Be2CoV2Si in Cmcm / ML-r²SCAN / electrical resistivity at 300 K: 42 micro-ohm cm
amorphous In34Zn31Sn28W7 oxide / ML-r2SCAN with HSE06's shift (remark: a learned potential made the glass; this method failed a lab check) / estimated optical band gap (Tauc): 2.6 eV
YN in P63/mmc / ML-HSE / estimated band gap: 1.7 eV
BaIr on amorphous ZrO2 / ML-r²SCAN (remark: a learned potential made the glass; this method failed a lab check) / eWF: 3.6 eV
AlHf4C2S in P-6m2 / ML-r²SCAN / modulus of elasticity in shear: 124 GPa
Mg7Al3BiB8Ir21 in Imm2, (100) facet / ML-GGA-PBEsol / surface energy per unit area: 2.1 J/m²
PuCeO4 in R-3m, (01-12) facet, from the bulk band edges / ML-r²SCAN / ionization potential (IP): 5.7 eV
SrLuF5 in P-4n2 / ML-PBE0 / ion-clamped dielectric constant: 2.3